- Ba2IrNSe (space group P4/mmm): ML-r²SCAN, quasi-harmonic to first order average linear CTE at 300 K (r2SCAN) 11.9 10⁻⁶/K
- CdSnTe2 (space group R3m), antimony at the tin position, in the growth that favours it most: ML-r²SCAN+rVV10 with HSE06 band edges (remark: further charges may be stable) midgap formation energy 0.49 eV
- Ba3NdGa2Ge2 (space group P2/m): ML-r²SCAN, quasi-harmonic to first order average linear CTE at 300 K (r2SCAN) 15.1 10⁻⁶/K
- LiSeAl2 (space group Cmcm): ML-r²SCAN, quasi-harmonic to first order average linear CTE at 300 K (r2SCAN) 19.4 10⁻⁶/K
- PrNiSnH (space group Pnma): ML-r2SCAN compression modulus 87 GPa
- amorphous 45.8Ta2O5-20.8Al2O3-33.3ZrO2 (mol%): ML-r²SCAN with HSE06's shift (remark: a learned potential made the glass; this method failed a lab check) estimated Tauc gap 4.83 eV
- PtP2 (100) [Pa-3]/AgSbF6 (110) [Ia-3] interface: ML-r²SCAN+rVV10 with HSE06 band edges valence-band edge of PtP2 above that of AgSbF6 1.50 eV
- Ba4AgSi3 (space group P4/mmm): ML-r2SCAN estimated bandgap energy 0.00 eV